Properties predicted by machine learning for possibly hypothetical materials (not simulated directly)

ML-r2SCAN+rVV10 gives PrHg(111) (Pm-3m)/AlInAs2(112) (P-4m2) [zincblende (110)] a shortest film–substrate distance of 2.80 angstrom.
ML-r2SCAN+rVV10 predicts that Ba3AuSi [C2/m] has an elastic modulus c12 of 14 GPa.